Learned estimates of DFT results for possibly hypothetical materials (not simulated directly)

Q: What does ML-r2SCAN with HSE06's shift give for amorphous GeSiSbTe (atomic ratio Ge:Si:Sb:Te = 18:70:6:6) (remark: a learned potential made the glass; this method failed a lab check)?
A: The predicted Tauc gap is 0.93 eV.